Surrogate-model predictions for materials that may not exist (not simulated directly):

We ran ML-DFT (r2SCAN) on triclinic YTi4N5 (yttrium titanium nitride) in P1, no. 1 and found that its ωp,min is 2.95 eV.
When tetragonal Ag4S (silver sulfide) in I4/m, no. 87 is calculated with ML-DFT (r2SCAN), the ωp,min is 2.67 eV.
When Zn2Pd2Sc3 in C2/m is calculated with ML-DFT (r2SCAN), the ωp,min is 2.68 eV.
We ran ML-DFT (r2SCAN) on orthorhombic Pd5Zn intermetallic in Cmmm, no. 65 and found that its ωp,min is 4.62 eV.